Task: estimate the ML-r²SCAN with HSE06's shift result for amorphous Ge₀.₁₄As₀.₃Te₀.₂₇Se₀.₂₉ (remark: a learned potential made the glass; this method failed a lab check).
Answer: predicted Tauc gap 1.0 eV

Task: estimate the ML-DFT-r2SCAN result for Rh7Ni2 in P-31m.
Answer: bulk modulus 260 GPa

Q: What does ML-r²SCAN with HSE06 band edges give for silicon incorporated on the tin sublattice in orthorhombic Ca₂Sn (at the chemical potential limit most favorable to the defect) (remark: further charges may be stable)?
A: The formation energy with Fermi level in mid gap is 0.0 eV.

Q: What does ML-r²SCAN+rVV10 give for Mg19Sb13 in P2/m?
A: The shear modulus is 17 GPa.

Q: What does ML-r²SCAN+rVV10 with HSE06 band edges give for the cubic TaN(100)/pyrite-type PtAs₂(110) interface (remark: this method failed a lab check)?
A: The electron barrier is 0.5 eV.

Task: estimate the ML-r²SCAN+rVV10 with HSE06 band edges result for N on H's site in Ag(NH3)Br in P21/m (in the growth that favours it most) (remark: further charges may be stable).
Answer: formation energy with Fermi level in mid gap 2.3 eV

Task: estimate the ML-DFT-HSE06 result for potassium incorporated on the barium sublattice in BaGeSiS₄ in P2₁/m (remark: further charges may be stable).
Answer: transition level above valence band (0/-1) 0.5 eV

Q: What does ML-r²SCAN+rVV10 give for Cs2LiCuBr8 in Cm?
A: The energy of formation is -1.1 eV per atom.

Q: What does ML-r²SCAN with HSE06's shift give for amorphous Ge₀.₂₆Sb₀.₂₈Se₀.₄₆ (remark: a learned potential made the glass; this method failed a lab check)?
A: The predicted Tauc gap is 0.8 eV.

Task: estimate the ML model of a dielectric-dependent hybrid+SOC result for the BaTiO₃/Sr₀.₅Pb₀.₅HfO₃ interface, coherently strained to (001)-oriented BaHf₀.₂₅Ti₀.₇₅O₃ (remark: this method failed a lab check).
Answer: electron barrier from the first layer into the second 1.5 eV

Q: What does ML-r²SCAN+rVV10 with HSE06 band edges give for monoclinic Al₂O₃(100) with a tetragonal Si₃Ge(110) [diamond structure (100)] overlayer?
A: The valence offset (film less substrate) is 4.0 eV.

Task: estimate the ML-DFT-r2SCAN result for NaGaO₂ in P-4m2.
Answer: bulk modulus 91 GPa

Task: estimate the ML-DFT-r2SCAN result for BaMn₂SnMoC₂O₁₁ in P-1.
Answer: static permittivity 12

Q: What does ML-DFT-r2SCAN give for Ir6Al2B in P2/c?
A: The energy of formation is -0.5 eV per atom.

Q: What does ML-HSE06+SOC give for the In₀.₈₇₅Ga₀.₁₂₅P₀.₆₈₇₅Sb₀.₃₁₂₅/GaSb interface, coherently strained to (001)-oriented InAs (remark: this method failed a lab check)?
A: The electron barrier from the first layer into the second is 0.5 eV.

Q: What does ML-DFT-r2SCAN give for InBaC₁₂ in P6/mmm?
A: The bulk modulus is 125 GPa.

Q: What does ML-DD-RSH-CAM give for zirconium incorporated on the silicon sublattice in Ga₂SiSe in I-42d (remark: further charges may be stable)?
A: The transition level above valence band (+1/0) is 0.7 eV.

Q: What does ML-r²SCAN+rVV10 give for a body-centered cubic Li(100)/Cu3Au-type NbIr₃(111) stack (remark: this method failed a lab check)?
A: The work of separation is 2.7 J/m².

Q: What does ML-r²SCAN+rVV10 give for R-3m NaInSe2(11-20) on Fm-3m Cu(110), fit 3 (remark: this method failed a lab check)?
A: The work of separation is 1.5 J/m².

Q: What does ML-r²SCAN+rVV10 give for a trigonal ZrTe₂(0001)/orthorhombic V₂MoO₈(010) stack (remark: this method failed a lab check)?
A: The work of separation is 0.3 J/m².

Task: estimate the ML-DFT-HSE06 result for LiSb2RhO6 in P21/c.
Answer: predicted band gap 2.2 eV

Task: estimate the ML-r²SCAN with hybrid band edges result for amorphous La0.9Sc0.1O1.5 on GaP (remark: a learned potential made the glass; this method failed a lab check).
Answer: electron barrier 1.3 eV

Q: What does ML-r²SCAN, quasi-harmonic to first order give for YGaO₃ in Pnma?
A: The mean linear thermal expansion at 300 K by r2SCAN is 8 10⁻⁶/K.

Task: estimate the ML-DFT-r2SCAN result for the Al₃Ir/a-Al₂O₃ interface, with 7 interfacial O atoms per nm² (remark: a learned potential made the glass).
Answer: unrelaxed work of separation 2.7 J/m²

Q: What does ML-r²SCAN with HSE06 band edges give for chlorine incorporated on the oxygen sublattice in CaAc₂B₁₀O₁₉ in C2 (at the chemical potential limit most favorable to the defect) (remark: further charges may be stable)?
A: The formation energy with Fermi level in mid gap is 2.1 eV.

Task: estimate the ML-r²SCAN+rVV10 result for BaZrF6 in C2/c.
Answer: mean electron mass 11 electron masses

Task: estimate the ML-DFT-r2SCAN result for amorphous Si74Ta21Y5 oxynitride with 8% N (remark: a learned potential made the glass).
Answer: predicted gap with tail states 3.2 eV

Q: What does ML-DFT-r2SCAN give for YCoSi₃(110) in Cmmm?
A: The adsorption energy of H by r2SCAN is -0.7 eV.

Task: estimate the ML model of the study of a defect (r²SCAN, against HSE06's band edges) result for hydrogen at an interstitial site in wurtz-stannite Ag₂CdSiS₄ (remark: further charges may be stable).
Answer: defect's formation energy in mid-gap, under the growth that favours it 1.5 eV

Q: What does ML-r²SCAN+U+rVV10 give for AlAgSe3 in P21/m?
A: The predicted band gap is 0.0 eV.

Task: estimate the ML-r²SCAN+rVV10 result for amorphous Si₀.₃₂As₀.₁₃Te₀.₅₅ (remark: a learned potential made the glass).
Answer: Young's modulus 19 GPa

Task: estimate the ML-DFT-r2SCAN result for CaCeHf₄Ag₁₈ in P4/mmm.
Answer: plasma frequency 3.5 eV